Estimates, from a fitted model

For each compound: ML-estimated fundamental gap [electron volts]; ML-estimated highest zone-centre phonon frequency [cm-1]; ML-estimated bulk modulus K [GPa]
NaErCdS3, 3.16, 301, 48.0
Cs2SnI5.19Cl0.81, 1.37, 211, 10.4
I3Mo0.08Ru0.92, 0.96, 252, 14.8
Rb2MgGe3Se7.8S0.2, 2.16, 378, 19.6
KHoTe4, 0.94, 185, 30.1
ScBe2Ge2As5, 0.92, 521, 71
K3Nb2Sb0.8As0.2Se11, 1.47, 328, 19.3
ZnSc2S3.03Se0.97 [Fd-3m, no. 227], 1.86, 366, 80
Nd3W(BrO2)3, 3.34, 746, 90
CdHBr0.4Cl0.6, 3.72, 1522, 19.3
K2CaP4O12, 7.65, 1230, 36.7
Lu0.13O4VY0.87, 3.73, 892, 134
GaAs0.43P0.57 [F-43m, no. 216], 2.03, 367, 81
Y0.8Al0.2SeF, 2.70, 487, 72
As2CaGe, 1.12, 291, 48.0
Nb2FeCu3O9, 1.96, 810, 102
LiGaS0.7Se1.3, 3.41, 394, 45.4
Cs8BeSe3Cl22, 3.04, 401, 11.5
Ca0.12Eu1.88Mo2O7, 1.09, 734, 126
CdGa0.1Sn0.9As2, 0.38, 243, 59
AlN0.85O0.15 [P6_3mc, no. 186], 5.72, 818, 197
Fe2Te13Br4O28, 2.36, 769, 42.5
Ti3O4, 0.09, 629, 208
TlInTe3, 0.77, 183, 21.8